Rough figures, taken from calculations and perturbed at random

* diamond cubic Si (Fd-3m), Pt on Si's site next to S on Si's site: approximate HSE06 donor level (0/+1) above E$_{v}$ 1.07 eV
* low quartz (SiO$_{2}$), oxygen-site fluorine neighboring silicon-site tin (FO–SnSi): approximate HSE06 (remark: the host may rearrange around F_O–Sn_Si(-1)) acceptor ionization energy (−1/0) 4.85 eV
* monoclinic hafnium zirconium oxide HfZrO$_{4}$ (Pc, monoclinic), hafnium-site tantalum (TaHf), modeled as an ordered alloy: approximate HSE06 acceptor ionization energy (−1/0) 4.79 eV
* wurtzite GaN (P6$_{3}$mc, hexagonal), gallium-site indium neighboring nitrogen-site phosphorus (InGa–PN): approximate HSE06 donor level (0/+1) above E$_{v}$ 0.37 eV
* 4H-SiC (P6$_{3}$mc, hexagonal), silicon-site aluminum neighboring carbon-site oxygen (AlSi–OC): approximate HSE06 donor level (0/+1) above E$_{v}$ 1.88 eV
* alpha-Al2O3 (R-3c), C on O's site next to F on O's site: approximate HSE06 triple donor level (+2/+3) above E$_{v}$ 2.61 eV
* β-Si$_{3}$N$_{4}$, silicon-site boron neighboring an interstitial oxygen atom (B$_{Si}$–O$_{i}$): approximate HSE06 (remark: the host may rearrange around B_Si–O_i(-3); B_Si–O_i can rearrange into a lower defect) transition level (−3/−1) above E$_{v}$ 2.89 eV
* m-HfO$_{2}$, hafnium-site titanium neighboring an interstitial nitrogen atom (Ti$_{Hf}$–N$_{i}$): approximate HSE06 (remark: Ti_Hf–N_i(-3) can rearrange into a lower defect; a lower state of Ti_Hf–N_i(-4) may be missing; Ti_Hf–N_i can rearrange into a lower defect) transition level (−4/−3) above E$_{v}$ 4.44 eV
* rutile SnO$_{2}$ (P4$_{2}$/mnm, tetragonal), tin-site aluminum neighboring oxygen-site nitrogen (AlSn–NO): approximate HSE06 (remark: Al_Sn–N_O(+3) has rearranged away from the named sites) transition level (+3/+4) above E$_{v}$ 1.34 eV
* hexagonal La$_{2}$O$_{3}$ (P$\bar{3}$m1, trigonal), oxygen-site nitrogen neighboring lanthanum-site yttrium (NO–YLa): approximate HSE06 acceptor ionization energy (−1/0) 2.91 eV
* monoclinic indium gallium zinc oxide InGaZnO$_{4}$ (P2/m, monoclinic), gallium-site tin neighboring a zinc-on-gallium antisite defect (SnGa–ZnGa), modeled as an ordered alloy: approximate HSE06 donor level (0/+1) above E$_{v}$ 0.12 eV
* zircon-type HfSiO$_{4}$, silicon-on-hafnium antisite defect neighboring a silicon-on-hafnium antisite defect (SiHf–SiHf): approximate HSE06 transition level (−2/0) above E$_{v}$ 3.92 eV
* monoclinic ZrO$_{2}$, oxygen-site nitrogen neighboring zirconium-site tantalum (NO–TaZr): approximate HSE06 transition level (0/+3) above E$_{v}$ 1.77 eV
* zinc-blende InP (F-43m), Se on P's site next to a vacancy of In: approximate HSE06 (remark: Se_P–v_In(+1) can rearrange into a lower defect; Se_P–v_In can rearrange into a lower defect) donor level (0/+1) above E$_{v}$ -0.48 eV
* zircon-type ZrSiO$_{4}$, silicon-site aluminum neighboring an interstitial hydrogen atom (Al$_{Si}$–H$_{i}$): approximate HSE06 transition level (−2/0) above E$_{v}$ 5.18 eV
* cubic calcium fluoride CaF$_{2}$ (Fm$\bar{3}$m, cubic), calcium-site yttrium neighboring an interstitial hydrogen atom (Y$_{Ca}$–H$_{i}$): approximate HSE06 (remark: Y_Ca–H_i(+2) is lower with its parts further apart) transition level (0/+2) above E$_{v}$ 5.27 eV